Machine-learning estimates, not calculations

With ML-predicted DFT-HSE06, we obtain for the Al_{Ti}–Ag_{Ti} pair in rutile (titanium(IV) oxide) (remark: shallow levels aren't counted) a trap level Et − Ev (2-/4-) of 1.27 eV. Calculations on Li on Al's site next to a vacancy of Al in α-Al2O3 (space group R-3c) with surrogate DFT-HSE06 (remark: shallow levels aren't counted) yield a trap level Et − Ev (2-/3-) of 2.15 eV. With ML-DFT-HSE06, we obtain for the Se_{O}–Ga_{O} pair in ceria (ceric oxide) (space group Fm3̄m, No. 225) (remark: shallow levels aren't counted) a trap level Et − Ev (0/-) of 2.67 eV. Calculations on the Sn_{C}–Be_{Si} pair in 3C-carborundum (space group F4̄3m, No. 216) with ML-DFT-HSE06 (remark: shallow levels aren't counted) yield a trap level Et − Ev (0/-) of 1.65 eV. Calculations on the Liᵢ–Mg_{Al} pair in aluminium nitride with estimated DFT-HSE06 (remark: shallow levels aren't counted) yield a trap level Et − Ev (+/0) of 0.17 eV. With ML-predicted DFT-HSE06, we obtain for the Naᵢ–Liᵢ pair in zinc telluride (remark: shallow levels aren't counted) a trap level Et − Ev (2+/0) of 2.12 eV. Calculations on the Se_{O}–Mg_{Zn} pair in zinc monoxide with ML-predicted DFT-HSE06 (remark: shallow levels aren't counted) yield a trap level Et − Ev (+/0) of 0.29 eV. With surrogate DFT-HSE06, we obtain for the V_{Hf}–Al_{Hf} pair in monoclinic hafnium(IV) oxide (space group P2₁/c, No. 14) (remark: shallow levels aren't counted) a trap level Et − Ev (-/3-) of 2.05 eV. With ML-DFT-HSE06, we obtain for the S_{O}–Ca_{Si} pair in orthorhombic disilicon dinitride oxide (space group Cmc2₁, No. 36) (remark: shallow levels aren't counted) a trap level Et − Ev (3+/2+) of 0.72 eV. With estimated DFT-HSE06, we obtain for the C_{N}–C_{N} pair in β-trisilicon tetranitride (remark: shallow levels aren't counted) a trap level Et − Ev (+/0) of 1 eV. With ML-predicted DFT-HSE06, we obtain for the Y_{Ca}–Si_{Ca} pair in cubic calcium difluoride (remark: shallow levels aren't counted) a trap level Et − Ev (+/-) of 7.99 eV. With ML-DFT-HSE06, we obtain for the Mo_{In}–Ba_{In} pair in c-diindium trioxide (remark: shallow levels aren't counted) a trap level Et − Ev (2+/+) of 2.02 eV.